Surrogate-model predictions

3C-SiC, Be on Si's site next to Sc on Si's site by ML-predicted HSE06 (remark: shallow levels aren't counted) -> +1/0 level, VBM-referenced 0.07 eV
monoclinic HfO2, nearest-neighbor pair of a Li atom at an interstitial site and Ag on the Hf site by estimated HSE06 (remark: shallow levels aren't counted) -> +2/+1 ionization level above the VBM 0.16 eV
silicon, interstitial chromium beside an extra, interstitial carbon atom by estimated HSE06 -> binding energy (positive if they attract) (Fermi level at the conduction band's bottom) 2.08 eV
monoclinic ZrO2, nearest-neighbour configuration of substitutional Ag on the Zr site and the Sr_Zr substitutional defect by estimated HSE06 -> reaction energy gain for Ag_Zr(-1) + Sr_Zr(-1) → Ag_Zr–Sr_Zr(-2) 1.14 eV